Crystal & Space group & System & Functional & Remark & E(0/+) - E_VBM [eV] \\
\hline
PH28C21N3O9 & P-1 & P on C's site & ML-r²SCAN with HSE06 band edges & further charges may be stable & 1.49 \\
CdZnTe2 & I-42d & La on Cd's site & ML-HSE06 & further charges may be stable & 1.87 \\
Sr2FeTaO6 & P21 & W on Ta's site & ML-HSE06 & further charges may be stable & 3.19 \\
Ge3TeS8 & #154 & S(i) & ML-r²SCAN with HSE06 band edges & further charges may be stable & 0.60 \\
CdGeS2 & #122 & V(S) & ML-HSE06 & further charges may be stable & 0.62 \\
Mg2Al2Se4S & #70 & F(S) & ML-HSE06 & further charges may be stable & 2.40 \\
BiSnSbO6 & P-31c & N on Sn's site & ML-r²SCAN with HSE06 band edges & further charges may be stable & 0.85 \\
MgSnAs2 & #122 & O(As) & ML-r²SCAN+rVV10 with HSE06 band edges & further charges may be stable & 0.36 \\